Estimates for ideal, clean interfaces

hafnium nitride (100)/samarium(0001) junction by ML-r2SCAN+rVV10 -> work of separation 2.07 J/m²